Surrogate-model predictions

ML-predicted r²SCAN+rVV10 predicts that Ni (001) on top of pseudobrookite-type Ta3N5 (110) (remark: this method failed its lab check) has a work of separation of 2.5 J/m².
ML-predicted r²SCAN+rVV10 predicts that trigonal CaCd2P2 (10-11) with a wurtzite-stannite Cu2MgSiSe4 (010) overlayer has a work of separation of 0.6 J/m².
ML-predicted r²SCAN+rVV10 predicts that Pm-3m ZrRu(100) on R-3m BaTiF6(11-20) (remark: this method failed a lab check: work of separation) has a work of separation of 1.6 J/m².
ML-predicted r²SCAN+rVV10 predicts that stannite Ag2ZnSnS4 (001) with a CsCl-type NdHg (110) overlayer (remark: this method failed a lab check: work of separation) has a work of separation of 1.7 J/m².
ML-predicted r²SCAN+rVV10 predicts that Pnnm Zr2Se(010) on P63/mmc Dy(0001) has a work of separation of 2.5 J/m².
ML-predicted r²SCAN+rVV10 gives Fm-3m DyH2(110) on P63/mmc Ru2B3(10-10) a work of separation of 2.4 J/m².
ML-predicted r²SCAN+rVV10 predicts that cubic Rb2SnCl6 (111) with a cubic RuAl (100) overlayer (remark: this method failed a lab check: work of separation) has a work of separation of 1.4 J/m².
ML-predicted r²SCAN+rVV10 gives orthorhombic Mo2C (010) with a fcc Cu (111) overlayer a work of separation of 3.8 J/m².
ML-predicted r²SCAN+rVV10 predicts that tetragonal Mo5Ge3 (110) with a cubic YZn (111) overlayer has a work of separation of 2.9 J/m².
ML-predicted r²SCAN+rVV10 predicts that monoclinic V2Se9 (110) with a hexagonal Ta2GaC (0001) overlayer (remark: this method failed a lab check: work of separation) has a work of separation of 3.2 J/m².
ML-predicted r²SCAN+rVV10 predicts that cubic Pd16S7 (110) with a hexagonal V2AlC (0001) overlayer has a work of separation of 4.4 J/m².
ML-predicted r²SCAN+rVV10 gives hexagonal Pt2Si3 (0001) with a cubic FeNi3 (110) overlayer a work of separation of 4.4 J/m².
ML-predicted r²SCAN+rVV10 gives Pnma Sb2Se3(100) on Pnma LaScO3(001) a work of separation of 0.6 J/m².
ML-predicted r²SCAN+rVV10 predicts that rhombohedral ZrCl2 (0001) with an antifluorite K2Te (111) overlayer has a work of separation of 0.1 J/m².
ML-predicted r²SCAN+rVV10 gives orthorhombic Ru5Si3 (010) with a WC-type MoP (10-10) overlayer a work of separation of 3.4 J/m².
ML-predicted r²SCAN+rVV10 gives cubic NaF (100) with a tetragonal NbAs (001) overlayer (remark: this method failed a lab check: work of separation) a work of separation of 0.4 J/m².
ML-predicted r²SCAN+rVV10 gives I4/mcm W5Si3(101) on P63/mmc Zr(0001) a work of separation of 4.4 J/m².
ML-predicted r²SCAN+rVV10 predicts that WC-type ZrTe (10-11) with a hexagonal Re (0001) overlayer has a work of separation of 3.1 J/m².
ML-predicted r²SCAN+rVV10 gives monoclinic Nb2Se3 (10-1) with a monoclinic CuAl (11-2) overlayer a work of separation of 1 J/m².
ML-predicted r²SCAN+rVV10 gives cubic HfC (100) with a cubic MgAu (100) overlayer a work of separation of 2.8 J/m².
ML-predicted r²SCAN+rVV10 predicts that P63/mmc Ho(0001) on Fm-3m YB12(110) has a work of separation of 4.4 J/m².
ML-predicted r²SCAN+rVV10 predicts that tetragonal FePd (001) with an orthorhombic HfSi (110) overlayer has a work of separation of 4.2 J/m².
ML-predicted r²SCAN+rVV10 gives antifluorite Na2Te (111) with a monoclinic HfS3 (001) overlayer a work of separation of 0.3 J/m².
ML-predicted r²SCAN+rVV10 gives tetragonal CuAl2 (211) with a fcc Pd (110) overlayer a work of separation of 4.7 J/m².
ML-predicted r²SCAN+rVV10 gives cubic ZrN (100) with a hexagonal LaGa2 (10-11) overlayer a work of separation of 1.5 J/m².
ML-predicted r²SCAN+rVV10 predicts that cubic PbSe (111) with a zinc-blende ZnTe (111)B overlayer has a work of separation of 0.7 J/m².
ML-predicted r²SCAN+rVV10 predicts that cubic Rb2Se (111) with a MAX-phase V2GaC (0001) overlayer (remark: this method failed a lab check: work of separation) has a work of separation of 0.5 J/m².
ML-predicted r²SCAN+rVV10 gives cuprite Cu2O (110) with a cubic BaZrO3 (100) overlayer a work of separation of 1.7 J/m².
ML-predicted r²SCAN+rVV10 gives cubic LaRu2 (111) with a bcc Cr (111) overlayer a work of separation of 3.5 J/m².
ML-predicted r²SCAN+rVV10 gives Pnna BiTaO4(010) on Fd-3m Mg2GeO4(111) a work of separation of 2 J/m².
ML-predicted r²SCAN+rVV10 gives La (001) on top of scheelite-type HfGeO4 (001) (remark: this method failed a lab check: a work of adhesion's change between two substrates) a work of separation of 2.9 J/m².
ML-predicted r²SCAN+rVV10 gives orthorhombic ZrGe2 (001) with a tetragonal YSi2 (001) overlayer a work of separation of 1.9 J/m².